{"formula": "AlScTh", "sg": "P4mm", "xc": "ML-r2SCAN", "R(633 nm) [%]": 64.5}
{"formula": "B₂CoO₆Sc", "sg": "R-3", "xc": "ML-r2SCAN", "vibrational free energy at 100 K [meV/atom]": 105.2}